Task: estimate the ML-r²SCAN result for Ag3YZn4 (P4/mmm, #123).
Answer: second-order elastic constant C11 106 GPa

Task: estimate the ML-r²SCAN and HSE06 result for AlNd3S7Sn (P6_3, #173).
Answer: second-order elastic constant C11 96 GPa

Task: estimate the ML-r²SCAN+rVV10 result for As4Au9La9Sn9 (Immm, #71).
Answer: second-order elastic constant C11 122 GPa

Q: What does ML-r²SCAN give for CaCo4In3 (P4/mmm, #123)?
A: The second-order elastic constant C11 is 140 GPa.

Q: What does ML-r²SCAN give for Ba3Cs2Mg5O24P4 (Pmmn, #59)?
A: The second-order elastic constant C11 is 125 GPa.

Task: estimate the ML-r²SCAN result for LaMg3Ni4Sr2 (P-4m2, #115).
Answer: second-order elastic constant C11 74 GPa

Q: What does ML-PBEsol+U give for RuPaO4 (I41md)?
A: The second-order elastic constant C11 is 420 GPa.

Q: What does ML-r²SCAN give for Sr2ZnN3W4 (P-4m2)?
A: The second-order elastic constant C11 is 316 GPa.

Task: estimate the ML-r²SCAN result for Co4Ge2ScSn4 (Immm, #71).
Answer: second-order elastic constant C11 219 GPa

Task: estimate the ML-r²SCAN+rVV10 result for K3SbSi (R-3, #148).
Answer: second-order elastic constant C11 29 GPa

Task: estimate the ML-r²SCAN result for Hf5P8Sc3 (R-3m, #166).
Answer: second-order elastic constant C11 244 GPa

Q: What does ML-r²SCAN give for AlPd8Sn2 (Immm, #71)?
A: The second-order elastic constant C11 is 206 GPa.

Q: What does ML-r²SCAN give for Mn3Te (Pm-3n, #223)?
A: The second-order elastic constant C11 is 103 GPa.

Q: What does ML-r²SCAN give for AgAlGaS4 (Amm2)?
A: The second-order elastic constant C11 is 83 GPa.

Q: What does ML-r²SCAN+rVV10 give for Bi5La8Sn (I-4, #82)?
A: The second-order elastic constant C11 is 100 GPa.

Q: What does ML-r²SCAN+U give for CuO6SbV (P-31c, #163)?
A: The second-order elastic constant C11 is 306 GPa.

Task: estimate the ML-r²SCAN+rVV10 result for CH5ClO4PSc (P212121).
Answer: second-order elastic constant C11 55 GPa

Q: What does ML-r²SCAN give for InMg11Pt8Zn (Immm, #71)?
A: The second-order elastic constant C11 is 161 GPa.

Q: What does ML-r²SCAN give for Au4Ga3MgSr2 (P-4m2, #115)?
A: The second-order elastic constant C11 is 102 GPa.

Q: What does ML-r²SCAN give for C3CuTa4 (P6_3/mmc, #194)?
A: The second-order elastic constant C11 is 478 GPa.

Task: estimate the ML-r²SCAN result for Ir3PTm (Pm-3m, #221).
Answer: second-order elastic constant C11 402 GPa

Q: What does ML-r²SCAN give for Mg2Ag3In (Cmc21)?
A: The second-order elastic constant C11 is 111 GPa.

Task: estimate the ML-r²SCAN result for In3Pd4Tb (P4/mmm, #123).
Answer: second-order elastic constant C11 182 GPa

Q: What does ML-r²SCAN give for Ga2TaO5 (Pc)?
A: The second-order elastic constant C11 is 284 GPa.

Q: What does ML-r²SCAN give for Ga5LaRu2 (Immm, #71)?
A: The second-order elastic constant C11 is 144 GPa.

Q: What does ML-r²SCAN give for Ca4Ni3Rh2 (C2/m, #12)?
A: The second-order elastic constant C11 is 96 GPa.

Q: What does ML-r²SCAN+rVV10 give for FGaTe (Pm, #6)?
A: The second-order elastic constant C11 is 62 GPa.

Task: estimate the ML-r²SCAN result for Al8Mg (I4/mmm, #139).
Answer: second-order elastic constant C11 136 GPa

Task: estimate the ML-r²SCAN result for C3Ge3Mo2Sc4 (P2_1/m, #11).
Answer: second-order elastic constant C11 258 GPa

Task: estimate the ML-r²SCAN+rVV10 result for TcI (Pnma).
Answer: second-order elastic constant C11 51 GPa

Task: estimate the ML-r²SCAN+rVV10 result for CrF2Fe (P-6m2, #187).
Answer: second-order elastic constant C11 149 GPa

Task: estimate the ML-r²SCAN result for MgNi9Sn2 (P4/mmm).
Answer: second-order elastic constant C11 247 GPa